Surrogate-model predictions

tetragonal WSi2(101)/NiAs-type RhTe(10-10) interface; ML-r²SCAN+rVV10; W_sep: 1.96 J/m^2
cubic MgAg(100)/hexagonal Ru(10-10) interface; ML-r²SCAN+rVV10; W_sep: 3.2 J/m^2
tetragonal MnGa(001)/cubic ScPtSb(100) interface; ML-r²SCAN+rVV10 (remark: this method failed a lab check: work of separation); W_sep: 2.5 J/m^2
scheelite-type CaZnF4(112)/orthorhombic Ag2BaSnS4(001) interface; ML-r²SCAN+rVV10; W_sep: 0.68 J/m^2
tetragonal Hf3Si2(110)/orthorhombic MgTi2O5(001) interface; ML-r²SCAN+rVV10 (remark: this method failed a lab check: work of separation); W_sep: 3.1 J/m^2
R-3m Ti8C5(0001) on R-3m Pt2Te3(0001); ML-r²SCAN+rVV10; W_sep: 2.56 J/m^2
orthorhombic CaAg(010)/cubic Ar(111) interface; ML-r²SCAN+rVV10 (remark: this method failed a lab check: work of separation); W_sep: 0.1 J/m^2
tetragonal Zr2Si(001)/PbFCl-type LaSF(001) interface; ML-r²SCAN+rVV10 (remark: this method failed a lab check: work of separation); W_sep: 2.24 J/m^2
tetragonal Cu2ZnGeSe4(001)/rhombohedral NaHoS2(10-14) interface; ML-r²SCAN+rVV10; W_sep: 0.72 J/m^2
tetragonal Mo2B(001)/orthorhombic ScGe(111) interface; ML-r²SCAN+rVV10; W_sep: 3.48 J/m^2
Sb(0001)–rutile-structured ZnF2(110) interface; ML-r²SCAN+rVV10 (remark: this method failed a lab check: a work of adhesion's change between two substrates); W_sep: 0.33 J/m^2
Pm-3m LaMg(110) on Fd-3m NdPt2(110); ML-r²SCAN+rVV10; W_sep: 2.93 J/m^2
cubic LuPd(110)/cubic TaN(100) interface; ML-r²SCAN+rVV10; W_sep: 2.01 J/m^2
CoAl(110) on OsB2(210) (ruthenium diboride structure); ML-r²SCAN+rVV10 (remark: this method has passed no lab check, and failed one on pairs that react); W_sep: 3.57 J/m^2
cubic Mo3Si(110)/trigonal BeF2(10-10) interface; ML-r²SCAN+rVV10 (remark: this method failed a lab check: work of separation); W_sep: 0.96 J/m^2
orthorhombic Pd3S(001)/rock-salt NbN(100) interface; ML-r²SCAN+rVV10; W_sep: 1.87 J/m^2